Estimates for ideal, clean interfaces

the ReO3-type ScF3(100)/tetragonal RbN3(112) interface was studied in surrogate r²SCAN+rVV10, where its interface separation energy equals 0.8 J/m2.

the cubic ZrB12(100)/tetragonal Hf5Te4(100) interface was studied in surrogate r²SCAN+rVV10, where its interface separation energy equals 1.4 J/m2.

the orthorhombic PdGe(011)/tetragonal NiF2(101) interface was studied in surrogate r²SCAN+rVV10 (remark: this method failed a lab check: work of separation), where its interface separation energy equals 0.6 J/m2.

Within surrogate r²SCAN+rVV10, the hexagonal close-packed Lu(0001)/rhombohedral Ti2O3(0001) interface is found to have an interface separation energy of 2.8 J/m2.

the tetragonal Zr2Ni(101)/hexagonal VP(10-10) interface was studied in surrogate r²SCAN+rVV10, where its interface separation energy equals 3.9 J/m2.

the FeB-type ZrGe(010)/monoclinic NbTe2(10-1) interface was studied in surrogate r²SCAN+rVV10, where its interface separation energy equals 1.2 J/m2.

Within surrogate r²SCAN+rVV10, P63/mmc Hf(10-10) on P63/m Ba4Ta2O9(0001) (remark: this method failed a lab check: work of separation) is found to have an interface separation energy of 1.2 J/m2.

Within surrogate r²SCAN+rVV10, the InSe(0001) [P63/mmc]/orthorhombic CrSBr(001) interface is found to have an interface separation energy of 0.2 J/m2.

the tetragonal Mo2N(100)/cubic YMg(110) interface was studied in surrogate r²SCAN+rVV10, where its interface separation energy equals 2.8 J/m2.

Within surrogate r²SCAN+rVV10, Fm-3m PbTe(110) on Pnma LaInO3(100) is found to have an interface separation energy of 0.6 J/m2.

the tetragonal MoSi2(001)/body-centered cubic Mo(111) interface was studied in surrogate r²SCAN+rVV10, where its interface separation energy equals 4.4 J/m2.

Within surrogate r²SCAN+rVV10, the monoclinic CuAl(001)/rhombohedral TlSbTe2(01-12) interface (remark: this method failed a lab check: work of separation) is found to have an interface separation energy of 1.3 J/m2.

Ta(110) bonded to polar orthorhombic hafnia-structured HfO2(100) was studied in surrogate r²SCAN+rVV10 (remark: this method failed a lab check: a work of adhesion's change between two substrates), where its work of interfacial separation per unit area equals 2.5 J/m2.

C2/m NbSb2(001) on P-3m1 Mg3Sb2(10-11) was studied in surrogate r²SCAN+rVV10 (remark: this method failed a lab check: work of separation), where its interface separation energy equals 1.3 J/m2.

Within surrogate r²SCAN+rVV10, P-421c Pd4S(100) on P42/mnm NiF2(100) (remark: this method failed a lab check: work of separation) is found to have an interface separation energy of 0.8 J/m2.

Within surrogate r²SCAN+rVV10, the rhombohedral PdCoO2(01-12)/cubic RbCl(100) interface (remark: this method failed a lab check: work of separation) is found to have an interface separation energy of 0.5 J/m2.